Task: estimate the ML-r2SCAN meta-GGA result for rhombohedral Y18Mg2Zn6Co3Pd4Au3 (R-3m, #166).
Answer: interband ε2 (1.5 eV) 17

Q: What does ML-r2SCAN+rVV10 give for Ag2GeTe3 (Imm2)?
A: The interband ε2 (1.5 eV) is 6.0.

Q: What does ML-r2SCAN meta-GGA give for orthorhombic Zr3AgAl3 (Cmcm, #63)?
A: The interband ε2 (1.5 eV) is 21.

Task: estimate the ML-r2SCAN+rVV10 result for monoclinic FrPbSb (C2/m, #12).
Answer: interband ε2 (1.5 eV) 7

Q: What does ML-r2SCAN meta-GGA give for tetragonal Li2CeSn (P4/mmm, #123)?
A: The interband ε2 (1.5 eV) is 17.

Q: What does ML-r2SCAN meta-GGA give for Y3Hf3Mg2In5W2 (P63/mmc)?
A: The interband ε2 (1.5 eV) is 26.

Task: estimate the ML-r2SCAN meta-GGA result for hexagonal Ta2ZnAl3 (P63/mmc, #194).
Answer: interband ε2 (1.5 eV) 25

Task: estimate the ML-r2SCAN meta-GGA result for tetragonal Ca2Au7Ce (I4/m, #87).
Answer: interband ε2 (1.5 eV) 20